Surrogate-model predictions

formula  method  work of separation W_sep [J m⁻²]
NbN(10-11) [P-6m2]/Al(100) [Fm-3m] interface  estimated r2SCAN+rVV10  3.25